Task: estimate the ML-r2SCAN+rVV10 with HSE06 band edges result for the interface between antimony (0001) and potassium tantalate (110) (cubic perovskite type).
Answer: Schottky barrier Φn -0.11 eV

Q: What does ML-r2SCAN+rVV10 with HSE06 band edges give for the interface between magnesium (0001) and lithium chloride (001) (rock salt type)?
A: The Schottky barrier Φn is 3.62 eV.

Q: What does ML-r2SCAN+rVV10 with HSE06 band edges give for Rh(001) on GaPO4(01−12) (berlinite structure)?
A: The Schottky barrier Φn is 2.71 eV.

Task: estimate the ML-r2SCAN+rVV10 with HSE06 band edges result for the interface between bismuth (0001) and sodium fluoride (110) (rock salt type).
Answer: Schottky barrier Φn 4.17 eV